# Output of a DFT surrogate for materials that may not exist (not simulated directly)

Task: estimate the ML-r2SCAN with HSE06 band edges result for a nitrogen-on-sulfur substitution (N_S) in orthorhombic CdBeS₂ (Pna2₁, no. 33) (growth conditions giving the lowest defect formation energy) (remark: further charges may be stable).
Answer: defect formation energy at mid-gap 2.04 eV

Task: estimate the ML-DFT-r2SCAN result for orthorhombic Sn₃Te₄ (Pnma, no. 62).
Answer: bulk modulus B_0 17.8 GPa

Task: estimate the ML-DFT-r2SCAN result for ErLu2SbO7 (P-1) (at 300 K).
Answer: κ_L (isotopically pure) 2.38 W m-1 K-1

Task: estimate the ML-r2SCAN+rVV10 result for Fm-3m TaN(100) grown on R3m BaTiO₃(11-20) (remark: this method failed a lab check).
Answer: work per unit area to separate the interface into two free surfaces 1.81 J m-2

Q: What does ML-DFT-r2SCAN give for orthorhombic CaZn₅ (Immm, no. 71)?
A: The estimated band gap E_g is 0.00 eV.

Task: estimate the ML-r2SCAN+rVV10 result for hexagonal Li₃Zr₂CaBi₃ (P6₃/mcm, no. 193).
Answer: heat of formation -0.55 eV per atom

Task: estimate the ML-r2SCAN+rVV10 result for Fm-3m LaTe(100) grown on Fddd TiSi₂(001), fit 3 (remark: this method failed a lab check).
Answer: work per unit area to separate the interface into two free surfaces 1.55 J m-2

Task: estimate the ML-r2SCAN+rVV10 result for orthorhombic BaPu₂Te₆Se₂ (Pmc2₁, no. 26) (remark: without LO-TO splitting).
Answer: highest-frequency Γ mode without LO–TO splitting 179 cm-1

Q: What does ML-DFT-r2SCAN give for tetragonal Cu₂InSnS₄ (I-42m, no. 121)?
A: The shear modulus μ is 17.8 GPa.

Task: estimate the ML-HSE06 + spin-orbit coupling result for the GaAs–In₀.₅Ga₀.₅As heterointerface grown on Al₀.₆₈₇₅Ga₀.₃₁₂₅As(110) (remark: this method failed a lab check).
Answer: ΔE_c (In₀.₅Ga₀.₅As relative to GaAs) -0.27 eV

Q: What does ML-r2SCAN+rVV10 give for dilute-limit S incorporation in hexagonal carbon (P6₃/mmc, no. 194)?
A: The enthalpy of solution from the pure element is 4.54 eV.

Task: estimate the ML-DFT-HSE06 result for rhombohedral Cu₂MgAl₃TlS₅ (R3m, no. 160).
Answer: estimated band gap E_g 1.69 eV

Task: estimate the ML-DFT-r2SCAN result for triclinic BiPtO₄ (P1, no. 1).
Answer: bulk modulus B_0 130 GPa

Task: estimate the ML-r2SCAN+rVV10 result for In2VTe4 (P-3m1).
Answer: estimated band gap E_g 0.47 eV

Task: estimate the ML-r2SCAN+rVV10 result for monoclinic Pb₄O₂SI₂ (C2/m, no. 12).
Answer: heat of formation -0.99 eV per atom

Task: estimate the ML-r2SCAN+rVV10 result for Fd-3m HfMo₂(111) grown on Pbcm CaNb₂O₄(010) (remark: this method failed a lab check).
Answer: work per unit area to separate the interface into two free surfaces 1.75 J m-2

Task: estimate the ML-r2SCAN with HSE06 band edges result for an indium vacancy (V_In) in triclinic InSi₃B₂ (P1, no. 1) (remark: further charges may be stable).
Answer: (0/−) charge transition level above the VBM 0.10 eV

Task: estimate the ML-r2SCAN+rVV10 result for Mg12SbTe10I (Pmm2).
Answer: heat of formation -0.94 eV per atom

Task: estimate the ML-DFT-r2SCAN result for LiYP4O12 (C2/c).
Answer: estimated band gap E_g 6.82 eV

Task: estimate the ML-r2SCAN with HSE06's shift result for amorphous Al–Sc–Zr–O–N (20.8 at.% Al, 10.4 at.% Sc, 10.4 at.% Zr, 40.3 at.% O and 18.1 at.% N) (remark: a learned potential made the glass; this method failed a lab check).
Answer: estimated Tauc gap energy E_T 3.90 eV

Task: estimate the ML-r2SCAN+rVV10 result for the Mo₂N(001)/Co(0001) interface (remark: this method failed a lab check).
Answer: reversible work per unit area to separate the interface into two free surfaces 3.66 J m-2

Task: estimate the ML-DFT-r2SCAN result for the (10-1) surface of CoSc4AlNb6O24 (P-1) (from the bulk band edges).
Answer: VBM depth below vacuum 6.96 eV

Task: estimate the ML-DFT-HSE06 result for rhombohedral HfFeW₇N₁₃ (R-3m, no. 166).
Answer: estimated band gap E_g 0.00 eV

Task: estimate the ML-DFT-r2SCAN result for the a-SiO₂/a-HfO₂ heterostructure with a ternary oxide interlayer of 50 cation% Mg and 50 cation% Sm (remark: a learned potential made the glass; this method failed a lab check; the HfO2 is largely crystalline).
Answer: ΔVt -0.430 V

Task: estimate the ML-r2SCAN+rVV10 result for the YF₃(001)/TiAl(101) interface (remark: this method failed a lab check).
Answer: reversible work per unit area to separate the interface into two free surfaces 0.93 J m-2

Task: estimate the ML-DFT-r2SCAN result for orthorhombic NiOs₆Pd₂Pt₉ (Pbam, no. 55).
Answer: estimated band gap E_g 0.00 eV

Task: estimate the ML-DFT-r2SCAN result for the a-SiO₂/a-HfO₂ heterostructure with a ternary oxide interlayer of 75 cation% Li and 25 cation% La (remark: a learned potential made the glass; this method failed a lab check; the HfO2 is largely crystalline).
Answer: ΔVt -0.836 V

Q: What does an ML model of the study of adsorption in HSE06 (starting from r2SCAN's structures) give for the (11-20) rhombohedral zinc ferrite surface (R3m, no. 160)?
A: The E_ads of H₂O (HSE06) is -1.08 eV.

Task: estimate the ML-HSE06 + spin-orbit coupling result for the In₀.₅₆₂₅Ga₀.₄₃₇₅As–Zn₀.₃₇₅Cd₀.₅Mg₀.₁₂₅Se heterointerface grown on InP(110) (remark: this method failed a lab check).
Answer: ΔE_c (Zn₀.₃₇₅Cd₀.₅Mg₀.₁₂₅Se relative to In₀.₅₆₂₅Ga₀.₄₃₇₅As) 0.29 eV

Task: estimate the ML-HSE06 + spin-orbit coupling result for the In₀.₃₇₅Al₀.₆₂₅Sb–ZnTe heterointerface grown on InAs(110) (remark: this method failed a lab check).
Answer: ΔE_c (ZnTe relative to In₀.₃₇₅Al₀.₆₂₅Sb) 0.24 eV

Task: estimate the ML-HSE06 + spin-orbit coupling result for the In₀.₁₂₅Ga₀.₈₇₅P₀.₇₅Sb₀.₂₅–Al₀.₆₂₅Ga₀.₃₇₅As₀.₅Sb₀.₅ heterointerface grown on In₀.₂₅Al₀.₇₅Sb(110) (remark: this method failed a lab check).
Answer: ΔE_v (In₀.₁₂₅Ga₀.₈₇₅P₀.₇₅Sb₀.₂₅ relative to Al₀.₆₂₅Ga₀.₃₇₅As₀.₅Sb₀.₅) 0.15 eV

Task: estimate the ML-r2SCAN+rVV10 result for amorphous Zn–Al–O (26.2 at.% Zn, 19 at.% Al and 54.8 at.% O) (remark: a learned potential made the glass).
Answer: modulus of elasticity in tension 106 GPa